Q: What does ML-DFT (r2SCAN) give for CoRh on amorphous ZrO2 (remark: a learned potential made the glass)?
A: The unrelaxed work of separation is 1.84 J/m².

Q: What does ML-DFT (r2SCAN) give for largely disordered ScW/amorphous Al2O3, with 4.5 interfacial O atoms per nm² (remark: a learned potential made the glass)?
A: The unrelaxed work of separation is 3.59 J/m².

Q: What does ML-DFT (r2SCAN) give for Be3Ru/amorphous Al2O3 (remark: a learned potential made the glass)?
A: The unrelaxed work of separation is 2.98 J/m².

Q: What does ML-DFT (r2SCAN) give for Fe3Cu/amorphous HfSiO4 (remark: a learned potential made the glass)?
A: The unrelaxed work of separation is 1.04 J/m².

Task: estimate the ML-DFT (r2SCAN) result for Au3Bi/amorphous HfO2, with 7 interfacial O atoms per nm² (remark: a learned potential made the glass).
Answer: unrelaxed work of separation 2.69 J/m²

Q: What does ML-DFT (r2SCAN) give for crystalline Nb3AlN4/amorphous HfO2 (remark: a learned potential made the glass)?
A: The unrelaxed work of separation is 2.37 J/m².

Q: What does ML-DFT (r2SCAN) give for Pd3W/amorphous HfO2 (remark: a learned potential made the glass)?
A: The unrelaxed work of separation is 1.25 J/m².

Q: What does ML-DFT (r2SCAN) give for crystalline Sc3Hf/amorphous HfSiO4, with 7 interfacial O atoms per nm² (remark: a learned potential made the glass)?
A: The unrelaxed work of separation is 2.36 J/m².

Task: estimate the ML-DFT (r2SCAN) result for AgSn/amorphous Al2O3 (remark: a learned potential made the glass).
Answer: unrelaxed work of separation 0.39 J/m²

Q: What does ML-DFT (r2SCAN) give for In3Mg/amorphous HfO2 (remark: a learned potential made the glass)?
A: The unrelaxed work of separation is 1.27 J/m².

Q: What does ML-DFT (r2SCAN) give for Nb3Cu/amorphous Al2O3 (remark: a learned potential made the glass)?
A: The unrelaxed work of separation is 2.15 J/m².

Task: estimate the ML-DFT (r2SCAN) result for crystalline VC/amorphous ZrO2, with 4.5 interfacial O atoms per nm² (remark: a learned potential made the glass).
Answer: unrelaxed work of separation 3.74 J/m²

Q: What does ML-DFT (r2SCAN) give for W3Mg/amorphous Al2O3 (remark: a learned potential made the glass)?
A: The unrelaxed work of separation is 2.00 J/m².

Task: estimate the ML-DFT (r2SCAN) result for ZrAl/amorphous ZrO2 (remark: a learned potential made the glass).
Answer: unrelaxed work of separation 3.14 J/m²

Q: What does ML-DFT (r2SCAN) give for largely disordered Hf3Pt on amorphous HfSiO4 with 4.5 O/nm² between them (remark: a learned potential made the glass)?
A: The unrelaxed work of separation is 2.84 J/m².

Task: estimate the ML-DFT (r2SCAN) result for AgAl/amorphous HfO2 (remark: a learned potential made the glass).
Answer: unrelaxed work of separation 1.73 J/m²

Task: estimate the ML-DFT (r2SCAN) result for Zr3Be/amorphous Al2O3 (remark: a learned potential made the glass).
Answer: unrelaxed work of separation 3.59 J/m²

Task: estimate the ML-DFT (r2SCAN) result for largely disordered PbTa on amorphous ZrO2 (remark: a learned potential made the glass).
Answer: unrelaxed work of separation 1.12 J/m²

Task: estimate the ML-DFT (r2SCAN) result for Ta3Lu/amorphous ZrO2 (remark: a learned potential made the glass).
Answer: unrelaxed work of separation 4.03 J/m²

Task: estimate the ML-DFT (r2SCAN) result for Ga3Ba/amorphous Al2O3, with 4.5 interfacial O atoms per nm² (remark: a learned potential made the glass).
Answer: unrelaxed work of separation 1.95 J/m²

Q: What does ML-DFT (r2SCAN) give for CdTi/amorphous SiO2 (remark: a learned potential made the glass)?
A: The unrelaxed work of separation is 0.51 J/m².

Task: estimate the ML-DFT (r2SCAN) result for La3Pd on amorphous ZrO2 with 4.5 O/nm² between them (remark: a learned potential made the glass).
Answer: unrelaxed work of separation 4.26 J/m²

Task: estimate the ML-DFT (r2SCAN) result for Hf3Ru/amorphous Al2O3, with 7 interfacial O atoms per nm² (remark: a learned potential made the glass).
Answer: unrelaxed work of separation 2.94 J/m²

Task: estimate the ML-DFT (r2SCAN) result for crystalline Nb3Pt/amorphous ZrO2 (remark: a learned potential made the glass).
Answer: unrelaxed work of separation 3.56 J/m²